formula & space group & case & functional & electron affinity [eV] \\
\hline
monoclinic SnMgY₂O₆ (011) surface & P2₁/c, #14 & from the bulk band edges & ML-HSE & 1.4 \\
triclinic YPSe₃S (010) surface & P1̄, #2 & from the bulk band edges & ML-HSE & 4.5 \\